These calculated values have been blurred a little, so none is exact

At the approximate HSE06 hybrid DFT level, a C–W defect pair (C_O–W_Hf) in monoclinic hafnium dioxide (remark: some electrons of C_O–W_Hf(-4) may be the host's own; C_O–W_Hf can rearrange into a lower defect) shows a (-3/-4) charge transition level above the VBM of 5.31 eV.

According to approximate HSE06 hybrid DFT, an Y–vacancy defect pair (Y_Zr–V_O) in ordered Hf0.5Zr0.5O2 (#7) (an ordered alloy) has a binding energy (Y_Zr′ + V_O′′ -> (Y_Zr-V_O)′′′, energy released on pairing) of -0.51 eV.

At the approximate HSE06 hybrid DFT level, a F–P defect pair (F_C–P_C) in 4H-silicon carbide shows a binding energy (n-type limit, EF = Ec, energy released on pairing) of 1.57 eV.

At the approximate r2SCAN meta-GGA level, Fe migration by the interstitial mechanism in In2O3 (Ia-3) (bixbyite, charge +3, unpaired electrons: 5) shows a 3D migration energy barrier Em of 0.68 eV.